# Surrogate-model predictions (not simulated directly)

ML-r²SCAN run on WN₂ (tungsten dinitride) [P6̄m2, #187], at 300 K finished: κ_lat (c axis) = 129 W/m·K
ML-r2SCAN + SOC run on RbScW₂O₈ (rubidium scandium double tungstate) [P2/c, #13] finished: spin-splitting energy ΔE (VB) = 0.00 meV
ML-r²SCAN run on Mn4AgC2P [P-6m2] finished: volumetric mass density = 6.92 g/cm³
ML-r2SCAN+U run on InMo2VO6 [R3] finished: T_MFA = 311 K
ML-r²SCAN run on BaMgBi₂Ga [I4̄m2, #119] finished: reflectance at 633 nm = 45.2 %
ML-r²SCAN run on Sc₃Tl₃Te₂O₁₃ [R32, #155] finished: Young's modulus E = 110 GPa
ML-r2SCAN+rVV10 and r2SCAN run on KHSiO₃ [P2₁/c, #14] finished: polaron binding energy E_pol (electron) = 190 meV
ML-r2SCAN shifted to the HSE06 gap run on Ba₁₆Hf₃Cu₄MoO₃₀ [P1̄, #2] finished: optical anisotropy Δn in the long-wavelength limit = 0.204